Machine-learning estimates, not calculations

- 4H-carborundum, C–Cr complex (Cᵢ–Cr_Si): surrogate HSE E_b for Fermi energy at the valence band edge (positive if bound) 0.83 eV
- HfO2 (space group Pca21), C on O's site next to Fe on Hf's site: ML-HSE E_b for C_O[6+] + Fe_Hf[-] ⇌ (C_O–Fe_Hf)[5+] (positive if bound) 1.95 eV
- tetragonal stannous oxide, vacancy–Be complex (VO–BeSn): estimated HSE (remark: shallow levels aren't counted) donor level (+/0) above E_v 0.17 eV
- anatase (titania), H–P complex (Hᵢ–P_O): ML-estimated HSE (remark: shallow levels aren't counted) transition level (6+/0) above E_v 2.53 eV
- alpha-aluminium oxide (space group No. 167), Sn–I complex (SnAl–IO): ML-HSE (remark: shallow levels aren't counted) transition level (0/2-) above E_v 7.51 eV
- gallium(III) nitride, C–vacancy complex (Cᵢ–v_Ga): ML-HSE E_b for v_Ga[2-] + Cᵢ[+] ⇌ (v_Ga–Cᵢ)[-] (positive if bound) 5.12 eV
- sinoite (disilicon dinitride oxide), vacancy–Ca complex (VSi–CaSi): ML-estimated HSE E_b for Fermi energy at the conduction band edge (positive if bound) -2.17 eV
- beta-trisilicon tetranitride, Na–Lu complex (NaSi–LuSi): ML-HSE (remark: shallow levels aren't counted) triple acceptor level (2-/3-) below E_c 3.01 eV